# Approximate values from a learned model for materials that may not exist

| crystal | symmetry | case | method | remark | result |
|---|---|---|---|---|---|
| Bi | R-3m, #166 | isolated S impurity | ML-r²SCAN+rVV10 | - | enthalpy of solution from the pure element 0.30 eV |
| LiTa3O8 | Ibam | - | ML-DFT-r2SCAN | - | static relative permittivity 41.6 |
| NaNbO3/Ba0.5Ca0.5SnO3 heterojunction, coherently strained to (001)-oriented SrHfO3 | - | - | an ML model of a dielectric-dependent hybrid + spin-orbit coupling | this method failed a lab check | conduction band lineup (Ba0.5Ca0.5SnO3 measured from NaNbO3) 0.09 eV |
| Ga2Cd3Se6 | C2/m | (010) surface | ML-r²SCAN+U | - | specific surface energy 0.28 J/m² |